Estimates for ideal, clean interfaces

When a film of bcc V(100) on hexagonal MoS₂(0001) is calculated with ML-predicted r2SCAN+rVV10 (remark: this method failed a lab check: work of separation), the work per unit area to separate the interface into two free surfaces is 2.35 J m⁻².
We ran ML-predicted r2SCAN+rVV10 on a film of cubic Ca(111) on hexagonal ScTe(101̄0) and found that its work per unit area to separate the interface into two free surfaces is 0.9 J m⁻².
We ran ML-predicted r2SCAN+rVV10 on a film of trigonal SrMg₂Bi₂(0001) on rhombohedral Al₂O₃(0001) and found that its work per unit area to separate the interface into two free surfaces is 2.13 J m⁻².
When Im-3m Ta(111) on Im-3m Fe(111) is calculated with ML-predicted r2SCAN+rVV10, the work per unit area to separate the interface into two free surfaces is 4.86 J m⁻².
When a film of Zn(0001) on Mo₂C(101) (ζ-Fe2N structure) is calculated with ML-predicted r2SCAN+rVV10 (remark: this method has passed no lab check, and failed one on pairs that react), the reversible work per unit area to separate the interface into two free surfaces is 2.67 J m⁻².
When a film of hexagonal WC(101̄0) on L12 ScRh₃(100) is calculated with ML-predicted r2SCAN+rVV10, the work per unit area to separate the interface into two free surfaces is 5.01 J m⁻².
When a film of TiN(001) on Al₂O₃(112̄0) (corundum structure) is calculated with ML-predicted r2SCAN+rVV10 (remark: this method failed a lab check: a work of adhesion's change between two substrates), the reversible work per unit area to separate the interface into two free surfaces is 0.91 J m⁻².
When P-43m Cu3NbS4(100) on I41/amd TiO2(112) is calculated with ML-predicted r2SCAN+rVV10, the work per unit area to separate the interface into two free surfaces is 0.54 J m⁻².
When Fd-3m NdMg2(110) on P6/mmm ZrB2(10-11) is calculated with ML-predicted r2SCAN+rVV10, the work per unit area to separate the interface into two free surfaces is 2.57 J m⁻².
When a film of hexagonal ScB₂(112̄0) on orthorhombic YGe(001) is calculated with ML-predicted r2SCAN+rVV10, the work per unit area to separate the interface into two free surfaces is 2.89 J m⁻².
We ran ML-predicted r2SCAN+rVV10 on a film of cubic GaSb(100) on tetragonal PbTiO₃(210) and found that its work per unit area to separate the interface into two free surfaces is 1.03 J m⁻².
We ran ML-predicted r2SCAN+rVV10 on a film of tetragonal AgGaSe₂(101) on monoclinic Te₂O₅(001) and found that its work per unit area to separate the interface into two free surfaces is 0.87 J m⁻².
We ran ML-predicted r2SCAN+rVV10 on a film of tetragonal LaOCl(001) on trirutile MgSb₂O₆(001) and found that its work per unit area to separate the interface into two free surfaces is 0.55 J m⁻².
We ran ML-predicted r2SCAN+rVV10 on a film of WC-type ZrTe(112̄0) on marcasite-type OsSb₂(010) (remark: this method failed a lab check: work of separation) and found that its work per unit area to separate the interface into two free surfaces is 1.35 J m⁻².
We ran ML-predicted r2SCAN+rVV10 on a film of rhombohedral B₁₃C₂(011̄2) on tetragonal TiSb₂(101) and found that its work per unit area to separate the interface into two free surfaces is 2.53 J m⁻².
When a film of B2 TbMg(110) on orthorhombic PtSi(101) is calculated with ML-predicted r2SCAN+rVV10, the work per unit area to separate the interface into two free surfaces is 3.29 J m⁻².
We ran ML-predicted r2SCAN+rVV10 on a film of tetragonal Y₂BiO₂(001) on hexagonal Pt₂Si₃(101̄0) and found that its work per unit area to separate the interface into two free surfaces is 2.45 J m⁻².
We ran ML-predicted r2SCAN+rVV10 on a film of half-Heusler TaRuSb(100) on tetragonal Sr₂ZnN₂(001) and found that its work per unit area to separate the interface into two free surfaces is 1.33 J m⁻².
When Pm-3m FeNi3(111) on P6/mmm ZrB2(0001) is calculated with ML-predicted r2SCAN+rVV10, the work per unit area to separate the interface into two free surfaces is 5.04 J m⁻².
We ran ML-predicted r2SCAN+rVV10 on a film of tetragonal Ta₂Se(001) on cubic CsPbBr₃(100) (remark: this method failed a lab check: work of separation) and found that its work per unit area to separate the interface into two free surfaces is 0.34 J m⁻².
We ran ML-predicted r2SCAN+rVV10 on P63/mcm Mn5Ge3(10-10) on F-43m InP(110) (remark: this method failed a lab check: work of separation) and found that its work per unit area to separate the interface into two free surfaces is 1.39 J m⁻².
When a film of TiSi₂(010) (Cmcm) on PbFCl-type LaSF(001) is calculated with ML-predicted r2SCAN+rVV10 (remark: this method failed a lab check: work of separation), the work per unit area to separate the interface into two free surfaces is 1.25 J m⁻².
When a film of tetragonal TiSb₂(101) on tetragonal Bi₂O₂Te(112) is calculated with ML-predicted r2SCAN+rVV10 (remark: this method failed a lab check: work of separation), the work per unit area to separate the interface into two free surfaces is 0.93 J m⁻².
When a film of Al₃Sc(111) on WO₃(1̄01) (monoclinic tungsten trioxide structure) is calculated with ML-predicted r2SCAN+rVV10 (remark: this method failed a lab check: a work of adhesion's change between two substrates), the reversible work per unit area to separate the interface into two free surfaces is 1.43 J m⁻².